Task: estimate the ML-PBEsol+U result for La5Sb2O12 (space group C2).
Answer: electronic permittivity 4.7

Task: estimate the ML-r²SCAN result for cubic Tm3ScO6 (space group Ia-3).
Answer: electronic permittivity by r2SCAN 3.9